Learned estimates of DFT results for possibly hypothetical materials (not simulated directly)

With ML-r2SCAN+rVV10, we obtain for the RbF(H<sub>2</sub>O)<sub>2</sub> bilayer (remark: this method failed a lab check) a work of adhesion of 0.551 J m-2.
With ML-r2SCAN+rVV10, we obtain for the ZrTeS bilayer (remark: this method failed a lab check) a work of adhesion of 0.283 J m-2.
Calculations on the LaPS<sub>4</sub> bilayer with ML-r2SCAN+rVV10 (remark: this method failed a lab check) yield a work of adhesion of 0.241 J m-2.
With ML-r2SCAN+rVV10, we obtain for the Sr<sub>2</sub>CdO<sub>2</sub>I<sub>2</sub> bilayer (remark: this method failed a lab check) a work of adhesion of 0.272 J m-2.
With ML-r2SCAN+rVV10, we obtain for the VCl<sub>3</sub> bilayer (remark: this method failed a lab check) a work of adhesion of 0.199 J m-2.
Calculations on the AgIO<sub>3</sub> bilayer with ML-r2SCAN+rVV10 (remark: this method failed a lab check) yield a work of adhesion of 0.739 J m-2.
With ML-r2SCAN+rVV10, we obtain for the OsMnTeO<sub>6</sub> bilayer (remark: this method failed a lab check) a work of adhesion of 0.474 J m-2.
With ML-r2SCAN+rVV10, we obtain for the In<sub>2</sub>S bilayer (remark: this method failed a lab check) a work of adhesion of 0.403 J m-2.
With ML-r2SCAN+rVV10, we obtain for the TaMn<sub>2</sub>Te<sub>3</sub> bilayer (remark: this method failed a lab check) a work of adhesion of 0.333 J m-2.
Calculations on bilayer Ni2SbTe2 with ML-r2SCAN+rVV10 (remark: this method failed a lab check) yield a work of adhesion of 0.423 J m-2.
With ML-r2SCAN+rVV10, we obtain for bilayer SnBi2Te4 (remark: this method failed a lab check) a work of adhesion of 0.310 J m-2.
Calculations on bilayer AlI3 with ML-r2SCAN+rVV10 (remark: this method failed a lab check) yield a work of adhesion of 0.166 J m-2.
Calculations on the KC<sub>2</sub>Se<sub>2</sub>O<sub>6</sub>F<sub>6</sub> bilayer with ML-r2SCAN+rVV10 (remark: this method failed a lab check) yield a work of adhesion of 0.177 J m-2.
Calculations on the SiSb<sub>2</sub>Te<sub>4</sub> bilayer with ML-r2SCAN+rVV10 (remark: this method failed a lab check) yield a work of adhesion of 0.329 J m-2.
Calculations on bilayer Nb2CuSe4 with ML-r2SCAN+rVV10 (remark: this method failed a lab check) yield a work of adhesion of 0.402 J m-2.
With ML-r2SCAN+rVV10, we obtain for the NaNbCl<sub>6</sub> bilayer (remark: this method failed a lab check) a work of adhesion of 0.219 J m-2.
Calculations on the MnI<sub>2</sub> bilayer with ML-r2SCAN+rVV10 (remark: this method failed a lab check) yield a work of adhesion of 0.198 J m-2.
With ML-r2SCAN+rVV10, we obtain for the SnSeS bilayer (remark: this method failed a lab check) a work of adhesion of 0.250 J m-2.
Calculations on bilayer SiP with ML-r2SCAN+rVV10 (remark: this method failed a lab check) yield a work of adhesion of 0.255 J m-2.
With ML-r2SCAN+rVV10, we obtain for the NbRuTe<sub>4</sub> bilayer (remark: this method failed a lab check) a work of adhesion of 0.372 J m-2.
Calculations on the Sb<sub>3</sub>IrSe<sub>8</sub> bilayer with ML-r2SCAN+rVV10 (remark: this method failed a lab check) yield a work of adhesion of 0.334 J m-2.
With ML-r2SCAN+rVV10, we obtain for the RhBr<sub>3</sub> bilayer (remark: this method failed a lab check) a work of adhesion of 0.227 J m-2.
Calculations on the Sr<sub>2</sub>CoO<sub>2</sub>Br<sub>2</sub> bilayer with ML-r2SCAN+rVV10 (remark: this method failed a lab check) yield a work of adhesion of 0.334 J m-2.
With ML-r2SCAN+rVV10, we obtain for bilayer Lu2GeI2 (remark: this method failed a lab check) a work of adhesion of 0.239 J m-2.
With ML-r2SCAN+rVV10, we obtain for bilayer SbPGe3 (remark: this method failed a lab check) a work of adhesion of 0.350 J m-2.
Calculations on bilayer GeBr2 with ML-r2SCAN+rVV10 (remark: this method failed a lab check) yield a work of adhesion of 0.206 J m-2.
With ML-r2SCAN+rVV10, we obtain for bilayer ThGeTe3 (remark: this method failed a lab check) a work of adhesion of 0.274 J m-2.
With ML-r2SCAN+rVV10, we obtain for the La<sub>2</sub>I<sub>5</sub> bilayer (remark: this method failed a lab check) a work of adhesion of 0.222 J m-2.
Calculations on bilayer CaPS3 with ML-r2SCAN+rVV10 (remark: this method failed a lab check) yield a work of adhesion of 0.203 J m-2.
Calculations on the NbReTe<sub>4</sub> bilayer with ML-r2SCAN+rVV10 (remark: this method failed a lab check) yield a work of adhesion of 0.347 J m-2.
Calculations on the ZrSeS bilayer with ML-r2SCAN+rVV10 (remark: this method failed a lab check) yield a work of adhesion of 0.278 J m-2.
With ML-r2SCAN+rVV10, we obtain for the TiTaS<sub>4</sub> bilayer (remark: this method failed a lab check) a work of adhesion of 0.339 J m-2.